Values estimated by a neural network for materials that may not exist.

With ML-r2SCAN with HSE06's shift, we obtain for Mg0.4Si0.35Zr0.25Ox glass (remark: a learned potential made the glass; this method failed a lab check) a predicted optical band gap E_g from the Tauc plot of 5.68 eV.
With ML-r2SCAN with HSE06's shift, we obtain for Ge–Te–Se–S glass (25 at.% Ge, 22 at.% Te, 22 at.% Se and 31 at.% S) (remark: a learned potential made the glass; this method failed a lab check) a predicted optical band gap E_g from the Tauc plot of 1.32 eV.